Estimates, from a fitted model

For each compound: ML-estimated band gap [electronvolts]; ML-estimated thermal conductivity [W/(m K)]; ML-estimated bulk modulus [gigapascals]
C11H4S2.91Se0.09: 2.07, 4.63, 11.6
CsInO2: 3.49, 3.02, 64
O(PtN)<sub>2</sub>: 1.05, 25.8, 146
Ca<sub>2</sub>Cu<sub>4</sub>Te<sub>2</sub>WS<sub>6</sub>: 1.45, 1.07, 46.1
In<sub>0.93</sub>Sn<sub>0.07</sub>Te: 0.72, 0.74, 32.1
CsZnBiO<sub>3</sub>: 2.98, 0.97, 37.4
MgSnAsP: 1.55, 4.65, 58
LiB<sub>2.85</sub>Cl<sub>0.15</sub>: 2.02, 17.3, 102